Machine-learning estimates, not calculations

Crystal & Method & Remark & Work of separation [J/m²] \\
\hline
B2 VTc(110) on top of zinc-blende zinc telluride (111)B & ML-estimated r2SCAN+rVV10 & this method failed a lab check: work of separation & 1.9 \\
tetragonal Rb2CaH4(001) on top of tetragonal Sr2ZnN2(001) & ML-estimated r2SCAN+rVV10 & - & 0.3 \\
hexagonal LaCu2(10-10) on top of rhombohedral gallium fluoride (01-12) & ML-estimated r2SCAN+rVV10 & this method failed a lab check: work of separation & 2.2 \\
cubic Mo3Ga(110) on top of cubic sodium bromide (100) & ML-estimated r2SCAN+rVV10 & this method failed a lab check: work of separation & 1 \\